Values estimated by a neural network for real and hypothetical materials (not calculations)

[ML-r2SCAN meta-GGA] IrCaSi2P (I4mm): imaginary dielectric function ε2 (interband only) at 0.75 eV = 21.6
[ML-r2SCAN meta-GGA] InRh2V (P4/mmm): imaginary dielectric function ε2 (interband only) at 0.75 eV = 43.7
[ML-r2SCAN meta-GGA] Zn9Al (C2/m): imaginary dielectric function ε2 (interband only) at 0.75 eV = 86
[ML-r2SCAN meta-GGA] NbNiIr2 (P4/mmm): imaginary dielectric function ε2 (interband only) at 0.75 eV = 31.6
[ML-r2SCAN meta-GGA] CaMgPtIn (Amm2): imaginary dielectric function ε2 (interband only) at 0.75 eV = 53
[ML-r2SCAN meta-GGA] Pd2NaB2 (Fddd): imaginary dielectric function ε2 (interband only) at 0.75 eV = 24.4
[ML-r2SCAN meta-GGA] Bi3Co2Ir (P-3m1): imaginary dielectric function ε2 (interband only) at 0.75 eV = 47.5
[ML-r2SCAN meta-GGA] Sn7Ga (P-43m): imaginary dielectric function ε2 (interband only) at 0.75 eV = 10.0
[ML-r2SCAN meta-GGA] IrPdTaV (Pmmm): imaginary dielectric function ε2 (interband only) at 0.75 eV = 48.2
[ML-r2SCAN meta-GGA] V2P3Pt11Rh7 (P-3m1): imaginary dielectric function ε2 (interband only) at 0.75 eV = 82
[ML-r2SCAN meta-GGA] CoMoB (Imm2): imaginary dielectric function ε2 (interband only) at 0.75 eV = 55
[ML-r2SCAN meta-GGA] BaSr2Zn6 (P6/mmm): imaginary dielectric function ε2 (interband only) at 0.75 eV = 34.7
[ML-r2SCAN meta-GGA] SnGa4Au3Ag2 (P-4m2): imaginary dielectric function ε2 (interband only) at 0.75 eV = 78
[ML-r2SCAN meta-GGA] AlRu3Sc4 (P4/mmm): imaginary dielectric function ε2 (interband only) at 0.75 eV = 34.2
[ML-r2SCAN meta-GGA] Sn4Au3CuY2 (P-4m2): imaginary dielectric function ε2 (interband only) at 0.75 eV = 34.0
[ML-r2SCAN meta-GGA] MoTa2Fe (P4/mmm): imaginary dielectric function ε2 (interband only) at 0.75 eV = 47.7